{"formula": "(112)-oriented LaPd surface", "sg": "Cmcm", "xc": "ML-r2SCAN", "work function φ [eV]": 2.8}
{"formula": "Nb16Rh15Ge16", "sg": "I-43m", "xc": "ML-r2SCAN", "estimated E_g [eV]": 0.0}
{"formula": "RbKI2", "sg": "Fd-3m", "xc": "ML-r²SCAN+rVV10", "enthalpy of formation [eV atom⁻¹]": -1.7}
{"formula": "(100)-oriented Ca2Zn(SiO3)3 surface", "sg": "Cc", "xc": "ML-r2SCAN", "E_surf [J/m^2]": 1.1}
{"formula": "Ni(AsF6)2", "sg": "P-1", "xc": "ML-r²SCAN and r²SCAN+rVV10", "static relative permittivity": 4.2}
{"formula": "CuInMo2O8", "sg": "C2/c", "case": "Zn on the In site, in the growth that favours it most", "xc": "ML-r²SCAN with HSE06 band edges", "remark": "further charges may be stable", "defect formation enthalpy with the Fermi energy at midgap [eV]": 0.1}
{"formula": "LiLaO2", "sg": "P21/c", "xc": "ML-r2SCAN", "shear modulus [GPa]": 50}
{"formula": "single-layer SnO/Rh(100) interface", "xc": "ML-r²SCAN+rVV10 with HSE06 band edges", "remark": "this method failed a lab check", "electron barrier height [eV]": 2.1}
{"formula": "LiMgAs", "sg": "I-4m2", "case": "As-on-Li antisite defect, in the growth that favours it most", "xc": "ML-r²SCAN+rVV10 with HSE06 band edges", "remark": "further charges may be stable", "defect formation enthalpy with the Fermi energy at midgap [eV]": 1.9}
{"formula": "junction between β-AlGa0.75In0.25O3 and β-AlGa0.5In0.5O3 (substrate: β-Al0.25Ga1.75O3(010))", "xc": "an ML model of a dielectric-dependent hybrid+SOC", "remark": "this method failed a lab check", "electron barrier from the first layer into the second layer [eV]": -0.6}
{"formula": "face-centered cubic Pb", "case": "dilute-limit Pt incorporation", "xc": "ML-r2SCAN", "E_sol relative to the pure solute element [eV]": 0.0}
{"formula": "non-crystalline 50.4Al2O3-29.3MgO-12.2La2O3-8.1GeO2 (mol%)", "xc": "ML-r2SCAN", "remark": "a learned potential made the glass", "formation energy per atom [eV atom⁻¹]": -3.1}
{"formula": "BaZrO3", "sg": "I4/mcm", "case": "(112) surface, from the bulk band edges", "xc": "ML-r2SCAN", "ionisation energy [eV]": 6.2}
{"formula": "Sr2ScRhO5", "sg": "Cmc21", "xc": "ML-HSE06", "estimated E_g [eV]": 2.9}
{"formula": "(10-1)-oriented Cs2RbCo(CN)6 surface", "sg": "P21/c", "case": "from the bulk band edges", "xc": "ML-HSE06", "ionisation energy [eV]": 8.7}
{"formula": "Na3Ge3Br2", "sg": "C2/m", "xc": "ML-r²SCAN+rVV10", "plasma frequency [eV]": 1.6}